# Predictions of a model fitted to DFT (not calculations)

Ta3AsO10 (P1, no. 1)
functional: ML-r²SCAN
E_form: -2.6 eV per atom

Ba2LaAl3Sn2O12 (I41/acd, no. 142)
functional: ML-r²SCAN+rVV10
E_form: -3.0 eV per atom